Li2TaSbO6 (space group R3) | ML-r2SCAN shifted to the HSE06 gap | index of refraction at 589 nm for light polarized perpendicular to the c-axis: 2.01
K3Bi (space group Fm-3m) | ML-r2SCAN+rVV10 | phonon free energy F_ph(298 K): -85 meV atom⁻¹